crystal & space group & system & method & remark & result \\
\hline
SrGaAlS$_4$ & Cmcm & - & ML-hybrid DFT (HSE06) & - & predicted band gap 2.89 eV \\
Ag(111) on a MnP-structured PtSi(111) substrate & - & - & ML-r2SCAN+rVV10 & this method failed a lab check & work of separation 2.16 J/m² \\
Au(111) on LaScO3(010) (orthorhombic perovskite structure) & - & - & ML-r2SCAN+rVV10 & this method failed a lab check & work of separation 1.03 J/m² \\
HfSe$_3$(001) (P2$_1$/m)/PdCoO$_2$(01$\bar{1}$2) (R$\bar{3}$m) & - & - & ML-r2SCAN+rVV10 & this method failed a lab check & work of separation 0.59 J/m² \\
Sr$_2$HfMoO$_6$(10$\bar{4}$) & P2$_1$/c & from the bulk band edges & ML-hybrid DFT (HSE06) & - & ionization energy 4.52 eV \\
PbB$_2$O$_4$ & P2/c & - & ML-DFT (r2SCAN) & - & static dielectric constant 14.0 \\
Al$_4$Zr$_3$O$_{12}$ & P$\bar{1}$ & - & ML-DFT (r2SCAN) & without LO-TO splitting & highest zone-center phonon frequency 839 cm-1 \\
PtS$_2$ monolayer contacted by Ir(111) & - & - & ML-r2SCAN+rVV10 with HSE06 band edges & this method failed a lab check & electron barrier 1.27 eV \\
CaLa$_2$Sn$_9$ & P4/mmm & - & ML-DFT (r2SCAN) & - & shear modulus 25.4 GPa \\
a-Ta$_{0.57}$Si$_{0.3}$Ga$_{0.13}$O$_{2.22}$ & - & - & ML-r2SCAN+rVV10 & a learned potential made the glass & formation energy -2.88 eV/atom \\
CaZnSbOSe$_2$ & P2$_1$/m & calcium vacancy, at the defect's most favorable μ limit & ML-r2SCAN with HSE06 band edges & further charges may be stable & formation energy with Fermi level in mid gap 0.83 eV \\
amorphous Si70Y21Ta9 oxynitride with 34% N & - & - & ML-hybrid DFT (HSE06) & a learned potential made the glass & predicted gap with tail states 3.99 eV \\
Pd$_3$Sc$_2$Si$_5$ & C2/c & - & ML-DFT (r2SCAN) & - & predicted band gap 0.00 eV \\
C$_{12}$H$_{19}$Ga & P$\bar{1}$ & - & ML-hybrid DFT (HSE06) & - & predicted band gap 4.70 eV \\
Co$_2$PdC$_2$ & P$\bar{3}$m1 & - & ML-DFT (r2SCAN) & - & phonon-limited resistivity at 300 K 14.9 μΩ cm \\
amorphous SiO$_2$/HfO$_2$ gate stack with 75% B–25% Ca oxide dipole layer & - & - & ML-DFT (r2SCAN) & a learned potential made the glass; this method failed a lab check; the HfO2 is largely crystalline & threshold shift -0.463 V \\